A fitted model's guesses for possibly hypothetical materials.

When La2AsSe in P4/mmm, No. 123 is calculated with ML-r2SCAN+rVV10, the shear modulus is 42.8 GPa.
We ran ML-r2SCAN+rVV10 on Sn2Hg2Sb3N in C2, No. 5 and found that its shear modulus is 18.0 GPa.
When As3Ge2Al2 in Immm is calculated with ML-DFT-r2SCAN, the shear modulus is 33.6 GPa.
When TlPd9Mn2 in P4/mmm, No. 123 is calculated with ML-DFT-r2SCAN, the shear modulus is 47.7 GPa.
When Na3Nb2In12Ir3Rh18 in C2 is calculated with ML-DFT-r2SCAN, the shear modulus is 64 GPa.
We ran ML-r2SCAN+U on IrFe3Cd2O8 in R-3m, No. 166 and found that its shear modulus is 47.9 GPa.
When ZnGaAsTe in Pmn21 is calculated with ML-DFT-r2SCAN, the shear modulus is 34.2 GPa.
When Y2Nd2SrGeS6 in P4/nbm, No. 125 is calculated with ML-r2SCAN+rVV10, the shear modulus is 42.7 GPa.